Surrogate-model predictions

{"compound": "polar orthorhombic HfO2", "space_group": "Pca21, #29", "system": "Be_{Hf}-In_{Hf} associate", "method": "ML-hybrid DFT (HSE06)", "binding energy (positive if they attract) (Be_Hf(+1) + In_Hf(-1) → Be_Hf–In_Hf(0)) [eV]": 0.98}